A fitted model's guesses for known or invented materials (not calculations)

LaScO3/SrHfO3 heterostructure (substrate: BaSn0.5Ge0.5O3(001)) by an ML model of a dielectric-dependent hybrid+SOC (remark: this method failed a lab check) → hole barrier from the first layer into the second 0.56 eV
β-Al0.25In0.5Ga1.25O3/β-(AlxGa1−x)2O3 (x = 0.75) heterostructure (substrate: β-Al1.25In0.25Ga0.5O3(−201)) by an ML model of a dielectric-dependent hybrid+SOC (remark: this method failed a lab check) → hole barrier from the first layer into the second 0.80 eV
PbHfxSn1−xO3 (x = 0.75)/LaScxLu1−xO3 (x = 0.5) heterostructure (substrate: LaSc0.5Lu0.5O3(001)) by an ML model of a dielectric-dependent hybrid+SOC (remark: this method failed a lab check) → hole barrier from the first layer into the second 0.34 eV
BiAlxSc1−xO3 (x = 0.5)/PbTiO3 heterostructure (substrate: Ba0.5Pb0.5Hf0.25Ti0.75O3(001)) by an ML model of a dielectric-dependent hybrid+SOC (remark: this method failed a lab check) → hole barrier from the first layer into the second -0.44 eV
La0.5Bi0.5Al0.25Sc0.75O3/NaNbO3 on SrTiO3(001) by an ML model of a dielectric-dependent hybrid+SOC (remark: this method failed a lab check) → hole barrier from the first layer into the second 0.93 eV
β-(InxGa1−x)2O3 (x = 0.125)/β-AlGaO3 heterostructure (substrate: β-AlIn0.25Ga0.75O3(−201)) by an ML model of a dielectric-dependent hybrid+SOC (remark: this method failed a lab check) → hole barrier from the first layer into the second 0.34 eV
PbTiO3/KxNa1−xTaO3 (x = 0.5) heterostructure (substrate: SrZr0.5Hf0.5O3(001)) by an ML model of a dielectric-dependent hybrid+SOC (remark: this method failed a lab check) → hole barrier from the first layer into the second 0.95 eV
β-Sc0.25In0.25Ga1.5O3/β-Al0.5In0.5GaO3 on β-Ga2O3(010) by an ML model of a dielectric-dependent hybrid+SOC (remark: this method failed a lab check) → hole barrier from the first layer into the second -0.21 eV
PbTiO3/AgTaO3 heterostructure (substrate: SrSnO3(001)) by an ML model of a dielectric-dependent hybrid+SOC (remark: this method failed a lab check) → hole barrier from the first layer into the second 0.52 eV
β-Al0.5In0.25Ga1.25O3/β-(AlxIn1−x)2O3 (x = 0.75) heterostructure (substrate: β-Al0.5In0.5GaO3(010)) by an ML model of a dielectric-dependent hybrid+SOC (remark: this method failed a lab check) → hole barrier from the first layer into the second 0.36 eV
PbSnO3/BaxPb1−xSnO3 (x = 0.5) heterostructure (substrate: PbSnO3(001)) by an ML model of a dielectric-dependent hybrid+SOC (remark: this method failed a lab check) → hole barrier from the first layer into the second 0.57 eV
BaZrxSn1−xO3 (x = 0.5)/SrxPb1−xHfO3 (x = 0.5) heterostructure (substrate: PbHfO3(001)) by an ML model of a dielectric-dependent hybrid+SOC (remark: this method failed a lab check) → hole barrier from the first layer into the second -1.26 eV
K0.5Na0.5Ta0.5Sb0.5O3/SrHfxSn1−xO3 (x = 0.75) heterostructure (substrate: La0.5Y0.5ScO3(001)) by an ML model of a dielectric-dependent hybrid+SOC (remark: this method failed a lab check) → hole barrier from the first layer into the second 0.03 eV
NaSbO3/Y0.5Bi0.5ScO3 on PbTiO3(001) by an ML model of a dielectric-dependent hybrid+SOC (remark: this method failed a lab check) → hole barrier from the first layer into the second -1.64 eV
NaTaO3/BaTiO3 heterostructure (substrate: SrTiO3(001)) by an ML model of a dielectric-dependent hybrid+SOC (remark: this method failed a lab check) → hole barrier from the first layer into the second -0.68 eV
β-In0.5Ga1.5O3/β-AlIn0.5Ga0.5O3 on β-Al0.75Ga1.25O3(010) by an ML model of a dielectric-dependent hybrid+SOC (remark: this method failed a lab check) → hole barrier from the first layer into the second 0.10 eV
BaTiO3/CaZrO3 heterostructure (substrate: Ba0.5Ca0.5HfO3(001)) by an ML model of a dielectric-dependent hybrid+SOC (remark: this method failed a lab check) → hole barrier from the first layer into the second 0.84 eV
LaInO3/SrZrO3 on LaYO3(001) by an ML model of a dielectric-dependent hybrid+SOC (remark: this method failed a lab check) → hole barrier from the first layer into the second 0.58 eV
KTaO3/BaxPb1−xTiO3 (x = 0.5) heterostructure (substrate: NaNbO3(001)) by an ML model of a dielectric-dependent hybrid+SOC (remark: this method failed a lab check) → hole barrier from the first layer into the second -1.33 eV
BaxCa1−xSnO3 (x = 0.5)/KxNa1−xNbO3 (x = 0.5) heterostructure (substrate: LaScO3(001)) by an ML model of a dielectric-dependent hybrid+SOC (remark: this method failed a lab check) → hole barrier from the first layer into the second -0.77 eV
SrSnO3/LaScO3 heterostructure (substrate: SrTiO3(001)) by an ML model of a dielectric-dependent hybrid+SOC (remark: this method failed a lab check) → hole barrier from the first layer into the second -0.84 eV
β-Ga2O3/β-(AlxIn1−x)2O3 (x = 0.75) heterostructure (substrate: β-Al0.5Ga1.5O3(−201)) by an ML model of a dielectric-dependent hybrid+SOC (remark: this method failed a lab check) → hole barrier from the first layer into the second 0.01 eV
BaSn0.5Ti0.5O3/BaSnO3 on LaScO3(001) by an ML model of a dielectric-dependent hybrid+SOC (remark: this method failed a lab check) → hole barrier from the first layer into the second 0.36 eV
BaTiO3/BiGaO3 heterostructure (substrate: Na0.5Ag0.5SbO3(001)) by an ML model of a dielectric-dependent hybrid+SOC (remark: this method failed a lab check) → hole barrier from the first layer into the second -0.73 eV